Estimates for ideal, clean interfaces

compound; functional; remark; work of separation [J/m²]
Cmcm ZrSi2(010) on P21/m Pt6Si5(001); estimated r²SCAN+rVV10; -; 3.49
Cu3Au(111) coating on HfN(110) (rock salt type); estimated r²SCAN+rVV10; this method has passed no lab check, and failed one on pairs that react; 3.07
Ag(001) coating on BN(110) (zinc blende structure); estimated r²SCAN+rVV10; this method failed its lab check; 0.97
R-3c LaCuO3(10-14) on F-43m ZnS(110); estimated r²SCAN+rVV10; this method failed a lab check: work of separation; 1.21
CaSe(100) on a BiF3(100) substrate; estimated r²SCAN+rVV10; -; 0.83
La(111) coating on Y-terminated YB2(0001) (aluminium diboride type); estimated r²SCAN+rVV10; this method has passed no lab check, and failed one on pairs that react; 1.73
Ti9Se2(010) on a TaAs2(20-1) substrate; estimated r²SCAN+rVV10; -; 2.39
F-43m DyNiSb(110) on P212121 KAs(001); estimated r²SCAN+rVV10; -; 0.88
hexagonal Co(0001) on a CaTe(100) substrate; estimated r²SCAN+rVV10; this method failed a lab check: work of separation; 1.2
Fm-3m Li2Se(111) on Fm-3m MnS(100); estimated r²SCAN+rVV10; -; 0.56
Pm-3m KZnF3(110) on Pnma La2TiO5(001); estimated r²SCAN+rVV10; -; 1.16
SrMg(100) on a SrAs(10-10) substrate; estimated r²SCAN+rVV10; this method failed a lab check: work of separation; 1.23
Fe(111) on a Ti2AlN(0001) substrate; estimated r²SCAN+rVV10; -; 4.56
TaB(010) on a rhombohedral BaTiO3(11-20) substrate; estimated r²SCAN+rVV10; this method failed a lab check: work of separation; 2.68
Ba5Sb4(100) on a LiF(100) substrate; estimated r²SCAN+rVV10; -; 0.25
Ti(0001) on a Ti3SiC2(0001) substrate; estimated r²SCAN+rVV10; -; 5.52
VIr3(110) on a NdAlO3(01-12) substrate; estimated r²SCAN+rVV10; this method failed a lab check: work of separation; 2.15
Ta3Al2C(110) on an AlAs(110) substrate; estimated r²SCAN+rVV10; this method failed a lab check: work of separation; 2.19
TbHg(100) on an Au(111) substrate; estimated r²SCAN+rVV10; -; 3.2
NdOBr(001) on a Ba2SnO4(001) substrate; estimated r²SCAN+rVV10; -; 0.32
Pnma SrHfO3(010) on R-3 CaSnO3(01-12); estimated r²SCAN+rVV10; -; 2.67
Pd3Te2(010) on a HfB12(110) substrate; estimated r²SCAN+rVV10; -; 2.74
TaSe3(10-1) on a KNdS2(0001) substrate; estimated r²SCAN+rVV10; this method failed a lab check: work of separation; 0.35
P4/mmm TaRu(111) on P42/mnm RuO2(100); estimated r²SCAN+rVV10; -; 4.07